triclinic Y12As3PN16O4 [P1, no. 1], interchange of one Y atom and one P atom, charge: 0 by ML-DFT-r2SCAN -> close anti-site pair energy 4.0 eV
tetragonal ordered Ba0.2Sr0.8TiO3 [P4/mmm, no. 123], interchange of one Sr atom and one Ti atom, charge: 0 by ML-DFT-r2SCAN -> close anti-site pair energy 5.0 eV
orthorhombic YZnGa [Pnma, no. 62], interchange of one Zn atom and one Ga atom, charge: 0 by ML-DFT-r2SCAN -> close anti-site pair energy 0.4 eV
hexagonal FePtAl [P63/mmc, no. 194], interchange of one Pt atom and one Fe atom, charge: 0 by ML-DFT-r2SCAN -> close anti-site pair energy 0.7 eV
hexagonal FeCo6Ni [P-6m2, no. 187], interchange of one Co atom and one Ni atom, charge: 0 by ML-DFT-r2SCAN -> close anti-site pair energy -0.1 eV
monoclinic Sb2BSe2 [C2/m, no. 12], interchange of one B atom and one Sb atom, charge: 0 by ML-r²SCAN+rVV10 -> close anti-site pair energy 3.1 eV
monoclinic MgHf3N4 [C2/m, no. 12], interchange of one Mg atom and one Hf atom, charge: 0 by ML-DFT-r2SCAN -> close anti-site pair energy -0.2 eV
V7Si3Ge2As4 [Pmmm], Si and V on each other's sites, charge: 0 by ML-DFT-r2SCAN -> close anti-site pair energy 2.8 eV
monoclinic HfAsPS7 [Pm, no. 6], interchange of one P atom and one S atom, charge: 0 by ML-r²SCAN+rVV10 -> close anti-site pair energy 3.0 eV
Pt2As [P-62m], As and Pt on each other's sites, charge: 0 by ML-DFT-r2SCAN -> close anti-site pair energy 1.7 eV
tetragonal Ba2IrH5 [P4/nmm, no. 129], interchange of one Ir atom and one Ba atom, charge: 0 by ML-DFT-r2SCAN -> close anti-site pair energy 6.3 eV
La4CN3 [P2/c], C and N on each other's sites, charge: 0 by ML-DFT-r2SCAN -> close anti-site pair energy 0.8 eV
orthorhombic TiFeSi [Ima2, no. 46], interchange of one Fe atom and one Ti atom, charge: 0 by ML-DFT-r2SCAN -> close anti-site pair energy 1.7 eV
monoclinic RaTiGeO5 [P21/c, no. 14], interchange of one Ge atom and one Ti atom, charge: 0 by ML-DFT-r2SCAN -> close anti-site pair energy 0.9 eV
Ti2CoAl [Imm2], Co and Al on each other's sites, charge: 0 by ML-DFT-r2SCAN -> close anti-site pair energy 0.7 eV
GaAlAs2 [P-4m2], Al and Ga on each other's sites, charge: 0 by ML-DFT-r2SCAN -> close anti-site pair energy 0.0 eV
ScPdCuZn [F-43m], Pd and Zn on each other's sites, charge: 0 by ML-DFT-r2SCAN -> close anti-site pair energy 0.3 eV
cubic Co2ZrSn [Fm-3m, no. 225], interchange of one Zr atom and one Sn atom, charge: 0 by ML-DFT-r2SCAN -> close anti-site pair energy 2.7 eV
V2AlB6 [P6/mmm], V and B on each other's sites, charge: 0 by ML-DFT-r2SCAN -> close anti-site pair energy 5.2 eV
tetragonal Mn5GeB2 [I4/mcm, no. 140], interchange of one B atom and one Ge atom, charge: 0 by ML-DFT-r2SCAN -> close anti-site pair energy 1.7 eV
Cs3YHo2Te6 [C2/m], Y and Ho on each other's sites, charge: 0 by ML-r²SCAN+rVV10 -> close anti-site pair energy -0.1 eV
Fe5N2Zn [I4/mcm], N and Fe on each other's sites, charge: 0 by ML-DFT-r2SCAN -> close anti-site pair energy 4.9 eV
triclinic Sr3ZnGe4O12 [P-1, no. 2], interchange of one Ge atom and one Sr atom, charge: 0 by ML-DFT-r2SCAN -> close anti-site pair energy 4.4 eV
orthorhombic BaFeO3 [Cmcm, no. 63], interchange of one Fe atom and one Ba atom, charge: 0 by ML-r²SCAN+U -> close anti-site pair energy 5.1 eV